A fitted model's guesses for known or invented materials

ML-r2SCAN+rVV10 run on Ag₉Ga₃Hf₃Na₄Te₁₇ (C2) finished: energy spacing of the two uppermost valence bands = 0.046 eV
ML-r2SCAN+rVV10 run on Sn₂HgF₆ (C2/m) finished: energy spacing of the two uppermost valence bands = 0.625 eV
ML-DFT (r2SCAN) run on Na3Sr2SbS6 (C2/m) finished: energy spacing of the two uppermost valence bands = 0.013 eV
ML-r2SCAN+rVV10 run on Na₂LaSiHgTeSe₅ (P1̄) finished: energy spacing of the two uppermost valence bands = 0.172 eV
ML-DFT (r2SCAN) run on SrTe₃O₇ (P2₁/c) finished: energy spacing of the two uppermost valence bands = 0.002 eV
ML-DFT (r2SCAN) run on Ga₂Na₂PoS₆ (Cc) finished: energy spacing of the two uppermost valence bands = 0.027 eV
ML-DFT (r2SCAN) run on Tl₂Se₂O₇ (C2/m) finished: energy spacing of the two uppermost valence bands = 0.387 eV
ML-r2SCAN+rVV10 run on C16H17NbO (P21) finished: energy spacing of the two uppermost valence bands = 0.001 eV